Task: estimate the ML-r2SCAN+rVV10 and r2SCAN result for monoclinic CrO₂F₂ (chromyl fluoride) [P2₁/c, monoclinic].
Answer: total infrared intensity 1365 km/mol

Task: estimate the ML-DFT (r2SCAN) result for KTa2Sn3 [Cmcm].
Answer: Young's modulus 80 GPa

Task: estimate the ML-r2SCAN+rVV10 shifted to the HSE06 gap result for orthorhombic TlHg₃Sb₂Br₃ [Pbcm, orthorhombic].
Answer: estimated onset above band gap 0.343 eV

Task: estimate the ML-DFT (r2SCAN) result for Sr3Si2O7 [I4/mmm].
Answer: hole mass (in the ab plane) 1.74 m_e

Task: estimate the ML-DFT (r2SCAN) result for cubic Ru₃Al [Pm3̄m, cubic].
Answer: absorption of a small sphere in water (400 to 700 nm) 10.7 μm²/μm³

Task: estimate the ML-DFT (r2SCAN) result for orthorhombic Hf₅Pd₂Te₂ [Cmce, orthorhombic].
Answer: Young's modulus 96 GPa

Task: estimate the ML-DFT (r2SCAN) result for orthorhombic NaNbB₂O₆ [Pmn2₁, orthorhombic].
Answer: largest clamped film e31f 0.83 C/m²

Task: estimate the ML-DFT (r2SCAN) result for CsPdRhF6 [P-31c].
Answer: hole density of states mass 22.3 m_e